1. indium orthotantalate (InTaO4) (Pnc2), Ta self-interstitial (Ta_i): ML-HSE06 (remark: further charges may be stable) ε(0/1−) − E_v 4.65 eV
2. Lu2Y2C3 (C2), Ga dopant on an Y site (GaY): ML-DD-RSH-CAM (remark: further charges may be stable) ε(0/1−) − E_v 0.80 eV
3. ZnGeAsP (Cc), Al on Ge's site: ML-HSE06 (remark: further charges may be stable) ε(0/1−) − E_v 0.02 eV
4. LiSbO2 (P63/mmc), Li vacancy: ML-r²SCAN with HSE06 band edges (remark: further charges may be stable) ε(0/1−) − E_v 0.57 eV